Surrogate-model predictions

ML-estimated r2SCAN+rVV10 run on Cr(110)/VTc(111) stack finished: interfacial work of separation = 4.33 J/m²
ML-estimated r2SCAN+rVV10 run on YbHg(110)/Ir(110) stack finished: interfacial work of separation = 3.47 J/m²
ML-estimated r2SCAN+rVV10 run on P42/nmc HfO2(101) on Fm-3m PbS(110) finished: interfacial work of separation = 0.63 J/m²
ML-estimated r2SCAN+rVV10 run on Sr(001) deposited on Ga2O3(100) (β-gallia structure) (remark: this method failed a lab check: a work of adhesion's change between two substrates) finished: interfacial work of separation = 1.13 J/m²